Properties predicted by machine learning for known or invented materials (not simulated directly).

ordered ZnTe<sub>0.2</sub>Se<sub>0.8</sub> (No. 156) by ML-r2SCANh => volume 24 Å³ per atom
Sn2HgAs2 (I4/mmm) by ML-r²SCAN => volume 26 Å³ per atom
Ca<sub>2</sub>Ga(ThN<sub>2</sub>)<sub>2</sub>N (No. 160) by ML-r²SCAN => volume 16 Å³ per atom
Sr-Fe-Mo compound Sr<sub>3</sub>Fe<sub>2</sub>Mo (No. 65) by ML-r²SCAN => volume 31 Å³ per atom
K<sub>2</sub>Nb<sub>6</sub>V<sub>3</sub>NiI<sub>18</sub>Cl<sub>6</sub> (No. 9) by ML-r2SCAN+U => volume 33 Å³ per atom
PaSBr (No. 59) by ML-r2SCAN+rVV10 => volume 29 Å³ per atom
BaHfGa4W6 (Cmm2) by ML-r²SCAN => volume 19 Å³ per atom
lithium lutetium iodide (Li<sub>3</sub>LuI<sub>6</sub>) (No. 5) by ML-r2SCAN+rVV10 => volume 32 Å³ per atom
ordered Lu<sub>3</sub>In<sub>0.5</sub>Ga<sub>0.5</sub>Te<sub>3</sub>S<sub>3</sub> (No. 36) by ML-r²SCAN => volume 28 Å³ per atom
gallium iron nickel germanide (Ga<sub>16</sub>Fe<sub>16</sub>NiGe) (No. 5) by ML-r²SCAN => volume 13 Å³ per atom
Mg-Rh-Sr compound Mg<sub>5</sub>Rh<sub>4</sub>Sr<sub>4</sub> (No. 87) by ML-r²SCAN => volume 24 Å³ per atom
Ta-In-Sn-W compound Ta<sub>22</sub>In<sub>9</sub>Sn<sub>15</sub>W<sub>10</sub> (No. 71) by ML-r²SCAN => volume 20 Å³ per atom
SrMg<sub>2</sub>B<sub>30</sub>C<sub>6</sub>N<sub>24</sub> (No. 147) by ML-r2SCANh => volume 9.9 Å³ per atom
Sn<sub>6</sub>AsSe<sub>3</sub>S<sub>2</sub> (No. 12) by ML-r2SCAN+rVV10 => volume 25 Å³ per atom
In-Cu-Sn-Pd compound In<sub>4</sub>CuSn<sub>3</sub>Pd<sub>4</sub> (No. 25) by ML-r2SCAN+rVV10 => volume 20 Å³ per atom
ordered LaTa<sub>0.5</sub>Nb<sub>0.5</sub>Se<sub>4</sub> (No. 13) by ML-r2SCAN+rVV10 => volume 26 Å³ per atom
CsBaBiUO<sub>7</sub> (No. 74) by ML-HSE => volume 18 Å³ per atom
Ge<sub>2</sub>SiO<sub>6</sub> (No. 72) by ML-HSE => volume 15 Å³ per atom
RbPbCsF6 (P-31c) by ML-r2SCAN+rVV10 => volume 22 Å³ per atom
Hf5Ge3 (P63/mcm) by ML-r²SCAN => volume 19 Å³ per atom
Sr<sub>3</sub>Nd<sub>2</sub>O<sub>5</sub>Br<sub>2</sub> (No. 139) by ML-r²SCAN => volume 21 Å³ per atom
Be<sub>6</sub>TiGe<sub>2</sub>O<sub>12</sub> (No. 2) by ML-HSE => volume 9.3 Å³ per atom
thallium lanthanum tin iodide (TlLaSnI<sub>6</sub>) (No. 163) by ML-r2SCAN+rVV10 => volume 46 Å³ per atom
Ta<sub>2</sub>NiB<sub>6</sub>O<sub>15</sub> (No. 2) by ML-r2SCAN+rVV10 => volume 8.9 Å³ per atom
Ca6PoSe5 (C2/m) by ML-HSE => volume 27 Å³ per atom
ordered Ba<sub>0.125</sub>Ca<sub>0.875</sub>TiSe<sub>3</sub> (No. 119) by ML-HSE => volume 25 Å³ per atom
W-Cr-Sc compound W<sub>3</sub>Cr<sub>3</sub>Sc (No. 57) by ML-r²SCAN => volume 15 Å³ per atom
Ba-Rh-Pd-In compound BaRhPdIn<sub>2</sub> (No. 129) by ML-r²SCAN => volume 24 Å³ per atom
Y2Mn5AlB2 (P4/mbm) by ML-r²SCAN => volume 15 Å³ per atom
manganese zirconium oxide (Mn<sub>2</sub>ZrO<sub>4</sub>) (No. 91) by ML-r2SCAN+rVV10 => volume 12 Å³ per atom
ZrVSi<sub>2</sub>AsSe (No. 129) by ML-r²SCAN => volume 17 Å³ per atom
BiVO2 (P-3) by ML-r2SCAN+U+rVV10 => volume 15 Å³ per atom